# Output of a DFT surrogate (not calculations)

Q: What does ML-r2SCAN+rVV10 give for Au(110) covered by W5Si3(100), lattice match 3?
A: The junction contact potential is -0.70 eV.

Task: estimate the ML-r2SCAN+rVV10 result for a neutral Si vacancy (V_Si) in Y6SiTe2S3 (C2/m).
Answer: vacancy-induced change in total magnetic moment -0.003 Bohr magnetons